Output of a DFT surrogate for possibly hypothetical materials (not calculations)

Within ML-r2SCAN, Ca$_{8}$Ni in Fm$\bar{3}$m, no. 225 is found to have a DOS(E$_{F}$) of 0.81 per eV per atom.
Within ML-r2SCAN, Y$_{2}$IrCuC in P4/mmm, no. 123 is found to have a DOS(E$_{F}$) of 0.297 per eV per atom.
Ca$_{3}$YZn$_{3}$ in C2/m, no. 12 was studied in ML-r2SCAN, where its DOS(E$_{F}$) equals 0.73 per eV per atom.
Ti3CrCo2 in P-3m1 was studied in ML-r2SCAN, where its DOS(E$_{F}$) equals 0.625 per eV per atom.
La$_{2}$Ni$_{3}$GaSi$_{4}$ in P$\bar{4}$m2, no. 115 was studied in ML-r2SCAN, where its DOS(E$_{F}$) equals 0.373 per eV per atom.
Mg2Ti2Fe15 in R-3m was studied in ML-r2SCAN, where its DOS(E$_{F}$) equals 0.584 per eV per atom.
Within ML-r2SCAN, Mg$_{2}$V$_{4}$Co$_{9}$Rh$_{9}$ in P4/mmm, no. 123 is found to have a DOS(E$_{F}$) of 0.620 per eV per atom.
Hf6Sc7Ta3N13 in Cmmm was studied in ML-r2SCAN, where its DOS(E$_{F}$) equals 0.278 per eV per atom.